formula & space group & case & method & remark & result \\
\hline
nickel oxide & Cmcm, no. 63 & oxygen vacancy migration, path: the easiest & ML-r2SCAN on a learned potential's paths & - & migration barrier 1.99 eV \\
Sr$_4$Al$_6$MoO$_{16}$ (strontium aluminum molybdenum oxide) & C2/m, no. 12 & - & ML-r2SCAN+U & - & enthalpy of formation -3.20 eV per atom \\
C16H10CdCl2N10Se2 & P-1 & - & ML-r2SCAN+rVV10 & - & CBM effective mass 6.3 m_0 \\
ML phosphorene on a zinc(10$\bar{1}$0) electrode & - & - & ML-r2SCAN+rVV10 with HSE06 band edges & this method failed a lab check & n-type SBH 0.39 eV \\
Zn-Ga-Bi compound Zn$_6$GaBi$_3$ & Pbam, no. 55 & - & ML-r2SCAN+rVV10 & - & enthalpy of formation 0.12 eV per atom \\
AlGePo & R$\bar{3}$m, no. 166 & - & ML-r2SCAN+rVV10 & - & enthalpy of formation -0.16 eV per atom \\
TbCl2F & C2/c & carriers: electrons & ML-HSE06 with spin-orbit coupling where it matters & - & CBM effective mass 1.55 m_0 \\
antifluorite potassium telluride & - & silver interstitial, under the most favorable growth conditions for the defect & ML-r2SCAN+rVV10 with HSE06 band edges & further charges may be stable & formation energy with the Fermi level at midgap 1.05 eV \\
amorphous magnesium tantalum oxynitride (Ta/(Mg+Ta) = 0.38, N/(N+O) = 0.23) & - & - & ML-r2SCAN & a learned potential made the glass & formation energy per atom (ΔE$_f$) -2.43 eV per atom \\
K$_3$LiPb$_3$O$_8$ (potassium lithium lead oxide) & R$\bar{3}$m, no. 166 & - & ML-r2SCAN & - & orientation-averaged linear expansion coefficient α(300 K) 18.2 10⁻⁶/K \\
lanthanum gadolinium oxide & Pnma, no. 62 & - & ML-HSE06 & - & static relative permittivity 37.2 \\
AlLiTeSe & Cc, no. 9 & - & ML-r2SCAN+rVV10 & - & CBM effective mass 0.41 m_0 \\
a-Al$_{0.25}$Ti$_{0.16}$W$_{0.09}$B$_{0.5}$ & - & - & ML-r2SCAN & a learned potential made the glass & formation energy per atom (E$_{form}$) -0.25 eV per atom \\
lanthanum lutetium oxide/Sr$_{0.5}$Pb$_{0.5}$TiO$_3$ heterojunction, strained to PrScO$_3$ (001) & - & - & an ML model of a dielectric-dependent hybrid with spin–orbit coupling & this method failed a lab check & electron barrier from LaLuO$_3$ into Sr$_{0.5}$Pb$_{0.5}$TiO$_3$ -3.46 eV \\
gallium trichloride & P2$_1$/c, no. 14 & - & ML-r2SCAN+rVV10 & - & effective mass (holes) 8.0 m_0 \\
amorphous Si62Zr38 oxide & - & - & ML-r2SCAN & a learned potential made the glass & low-frequency dielectric constant 8.1 \\
SnZnCaGeO$_6$ & Pmmn, no. 59 & - & ML-r2SCAN & - & ε$_∞$ 3.49 \\
HgK$_2$Cl$_2$F$_2$ & Pbam, no. 55 & fluorine diffusing interstitially, ion charge: 2, path: the easiest & ML-r2SCAN on a learned potential's paths & - & migration barrier 0.30 eV \\
Sr$_3$B$_3$N$_5$ & C2/c, no. 15 & - & ML-r2SCAN & - & shear modulus G 32.7 GPa \\
lead(001) bonded to magnesium oxide (110) & - & - & ML-r2SCAN+rVV10 & this method failed a lab check & W$_{sep}$ 0.79 J m⁻² \\
LiCuSnO4 & C2/m & - & ML-r2SCAN & - & effective mass (holes) 3.01 m_0 \\
ordered In$_{0.25}$Ga$_{0.75}$As & P$\bar{4}$3m, no. 215 & pair of Ga_In and In_Ga antisite defects, charge: 0 & ML-r2SCAN+rVV10 & - & ΔE for site exchange of a nearby atom pair -0.15 eV \\
YCuSe$_2$ (yttrium copper selenide) & P$\bar{4}$2$_1$m, no. 113 & (001)-oriented surface, from the bulk band edges & ML-r2SCAN+rVV10 & - & ionization potential (IP) 5.17 eV \\
monolayer WSSe (S side down) on Ti3C2Cl2 & - & - & ML-r2SCAN+rVV10 with HSE06 band edges & this method failed a lab check & n-type SBH 0.62 eV \\
Bi(0001) on Sn-ended SrSnO3(010) (orthorhombic perovskite structure) & - & - & ML-r2SCAN+rVV10 with HSE06 band edges & - & n-type SBH 1.00 eV \\
SnSc$_4$C$_2$As & P$\bar{6}$m2, no. 187 & (10$\bar{1}$0)-oriented surface & ML-r2SCAN & - & specific surface energy 1.21 J m⁻² \\
interface between crystalline V$_3$LuN$_4$ and zirconia, with 7 O/nm² at the interface & - & - & ML-r2SCAN & a learned potential made the glass; this method failed a lab check & metal gate effective work function 4.80 eV \\
amorphous silicon barium tantalum oxynitride (Ba/(Si+Ba+Ta) = 0.04, Ta/(Si+Ba+Ta) = 0.03, N/(N+O) = 0.65) & - & - & ML-r2SCAN & a learned potential made the glass & low-frequency dielectric constant 7.8 \\
a-Y$_{0.69}$B$_{0.16}$Si$_{0.15}$O$_{1.575}$ & - & - & ML-r2SCAN & a learned potential made the glass & low-frequency dielectric constant 14.3 \\
ordered Cd$_{0.5}$Zn$_{0.5}$P$_2$ & C222$_1$, no. 20 & rhodium interstitial, under the most favorable growth conditions for the defect & ML-r2SCAN with HSE06 band edges & further charges may be stable & formation energy with the Fermi level at midgap 2.46 eV \\
ordered MnAl$_{0.4}$Ga$_{0.6}$BiTe$_3$Se & P2, no. 3 & - & ML-r2SCAN+rVV10 & - & shear modulus G 16.7 GPa \\
tetragonal bismuth oxyiodide (001) covered by tetragonal Na$_2$HgO$_2$(001) & - & - & ML-r2SCAN+rVV10 with HSE06 band edges & - & hole barrier from Na$_2$HgO$_2$ into BiOI 1.80 eV \\